{"compound": "Bi2 Mg1 Sr1", "space_group": "P4/mmm", "method": "ML-r2SCAN+rVV10", "Fermi-surface rms average of vF [×10⁵ m/s]": 12.4}
{"compound": "Ca1 La2 Pt4 Si3", "space_group": "Pmma", "method": "ML-DFT-r2SCAN", "Fermi-surface rms average of vF [×10⁵ m/s]": 4.26}